Surrogate-model predictions

cubic TiN(100)/tetragonal BaAu<sub>2</sub>O<sub>4</sub>(110) by ML-predicted r2SCAN+rVV10 (remark: this method failed a lab check: work of separation) → work of separation 2 J/m²
orthorhombic CoGe<sub>2</sub>(201)/cubic NiAl(110) by ML-predicted r2SCAN+rVV10 → work of separation 3 J/m²